BiGa4In3Te9Se3 in Cc / ML-r2SCAN+rVV10 and r2SCAN / wavenumber of the highest-lying longitudinal polar phonon 252 cm⁻¹
K2NiF4-type CoLaSrO4 in I4mm / ML-r2SCAN / wavenumber of the highest-lying longitudinal polar phonon 696 cm⁻¹
Sn4ZnRb3 in I-4c2 / ML-r2SCAN / wavenumber of the highest-lying longitudinal polar phonon 183 cm⁻¹
P2S3 in C2/m / ML-r2SCAN+rVV10 and r2SCAN / wavenumber of the highest-lying longitudinal polar phonon 501 cm⁻¹
K2ZrF6 in P-3m1 / ML-r2SCAN / wavenumber of the highest-lying longitudinal polar phonon 606 cm⁻¹
Be2MgBaF8 in C2/m / ML-r2SCAN / wavenumber of the highest-lying longitudinal polar phonon 967 cm⁻¹
ZrZnGe3O9 in P-6c2 / ML-r2SCAN / wavenumber of the highest-lying longitudinal polar phonon 927 cm⁻¹
Rh2Ge3S3 in R-3 / ML-r2SCAN / wavenumber of the highest-lying longitudinal polar phonon 376 cm⁻¹
ZrTi9O20 in C2/m / ML-r2SCAN / wavenumber of the highest-lying longitudinal polar phonon 842 cm⁻¹
NaSnB6 in Cmce / ML-r2SCAN / wavenumber of the highest-lying longitudinal polar phonon 1024 cm⁻¹
SnZnSr2O5 in Cmc21 / ML-r2SCAN / wavenumber of the highest-lying longitudinal polar phonon 637 cm⁻¹
CaSnAl2O6 in R-3 / ML-r2SCAN / wavenumber of the highest-lying longitudinal polar phonon 777 cm⁻¹
TiZrCuO5 in P212121 / ML-r2SCAN and HSE06 / wavenumber of the highest-lying longitudinal polar phonon 846 cm⁻¹
VZrLa2O6 in P21/c / ML-r2SCAN+U and HSE06 / wavenumber of the highest-lying longitudinal polar phonon 650 cm⁻¹
CuGaSe2O8 in C2/m / ML-r2SCAN / wavenumber of the highest-lying longitudinal polar phonon 939 cm⁻¹
BaAs2O4 in I4/mmm / ML-r2SCAN+rVV10 and r2SCAN / wavenumber of the highest-lying longitudinal polar phonon 817 cm⁻¹